| compound | space group | method | ε(0) |
|---|---|---|---|
| Ba2Ti5Hf3O18 | P-6 | ML-DFT (r2SCAN) | 40.2 |
| Ti4WO11 | P21/m | ML-hybrid DFT (HSE06) | 78 |
| Ca2In2O5 | Pmm2 | ML-DFT (r2SCAN) | 14.3 |
| Ba4LaGdTa2O12 | P21/c | ML-r2SCAN and HSE06 | 40.2 |
| Cr3In2CoTeO13 | R-3m | ML-PBEsol+U | 16.7 |
| Rb2Sr3I8 | C2/m | ML-r2SCAN and r2SCAN+rVV10 | 5.07 |
| MgGa2Te4 | I-4 | ML-r2SCANh | 9.8 |
| Zn(O2)2F2 | Pca2_1 | ML-r2SCAN+rVV10 and HSE06 | 4.90 |